La5Er4CuS7 (Cmmm, orthorhombic); ML-r2SCAN+rVV10 (remark: 4f levels left out); predicted E_gap: 0.00 eV
VNi3 contact on AlSb(001); ML-r2SCAN meta-GGA; specific interfacial energy: 0.63 J/m2
Os3Ta/amorphous HfSiO4 interface; ML-r2SCAN meta-GGA (remark: a learned potential made the glass); unrelaxed work of separation: 1.62 J/m2
amorphous Hf0.87Lu0.13O1.935; ML-r2SCAN meta-GGA (remark: a learned potential made the glass); static k value: 18.6